Values estimated by a neural network for possibly hypothetical materials (not calculations).

With ML-r2SCAN, we obtain for ZnBeS2 (space group R3) a 11 component of the elastic stiffness tensor in Voigt notation of 150 GPa.

With ML-r2SCAN, we obtain for ZnMoCoPt (space group Pmmm) a 11 component of the elastic stiffness tensor in Voigt notation of 302 GPa.

Calculations on GaGeO₃ (space group #162) with ML-r2SCAN yield a 11 component of the elastic stiffness tensor in Voigt notation of 280 GPa.

With ML-r2SCAN, we obtain for Hf₃Br₂AuAl₃ (space group #189) a 11 component of the elastic stiffness tensor in Voigt notation of 140 GPa.

With ML-r2SCAN, we obtain for MgWIr₄In₂ (space group #123) a 11 component of the elastic stiffness tensor in Voigt notation of 349 GPa.

With ML-r²SCAN+rVV10, we obtain for Ca₅SnSe₅ (space group #12) a 11 component of the elastic stiffness tensor in Voigt notation of 92 GPa.

Calculations on Ir₃AuSb₈ (space group #148) with ML-r²SCAN+rVV10 yield a 11 component of the elastic stiffness tensor in Voigt notation of 206 GPa.

With ML-r2SCAN, we obtain for Ca₇TiSn₂Ge₁₄Ir₁₄Au₇ (space group #47) a 11 component of the elastic stiffness tensor in Voigt notation of 230 GPa.

Calculations on AuGa₇N₈ (space group #8) with ML-r2SCAN yield a 11 component of the elastic stiffness tensor in Voigt notation of 316 GPa.

With ML-r²SCAN+rVV10, we obtain for Mg₂Ga₃P₂Se₈S (space group #14) a 11 component of the elastic stiffness tensor in Voigt notation of 56 GPa.

Calculations on Ti₃VAl₂C₂ (space group #156) with ML-r2SCAN yield a 11 component of the elastic stiffness tensor in Voigt notation of 329 GPa.

With ML-r²SCAN+U, we obtain for BiMg₂O₂(PO₄) (space group #191) a 11 component of the elastic stiffness tensor in Voigt notation of 182 GPa.